Neural-network predictions for possibly hypothetical materials:

Sr₄LiAlAs₂SeO₂ (No. 139) by ML-r2SCAN and r2SCAN+rVV10 → electronic dielectric constant 5.9
AlSbO4 (P21/c) by ML-r2SCAN and PBEsol → electronic dielectric constant 4.0
germanium monosulfide (No. 36) by ML-r2SCAN and r2SCAN+rVV10 → electronic dielectric constant 10
CsFeIO₆ (No. 149) by ML-DFT-r2SCAN → electronic dielectric constant 4.4